| crystal | method | remark | density [g/cm³] |
|---|---|---|---|
| a-Te-Se-Sn (18 at.% Se and 8 at.% Sn, balance Te) | ML-r2SCAN+rVV10 | a learned potential made the glass | 5.65 |
| amorphous silicon strontium tantalum oxide (Si0.79Sr0.13Ta0.08O1.91) | ML-r2SCAN+rVV10 | a learned potential made the glass | 3.02 |
| a-SiAlON (29.1 at.% Si, 11.9 at.% Al, 25.4 at.% O and 33.7 at.% N) | ML-r2SCAN+rVV10 | a learned potential made the glass | 2.91 |
| amorphous aluminum germanium zirconium oxide (Ge/(Al+Ge+Zr) = 0.26, Zr/(Al+Ge+Zr) = 0.25) | ML-r2SCAN+rVV10 | a learned potential made the glass | 4.19 |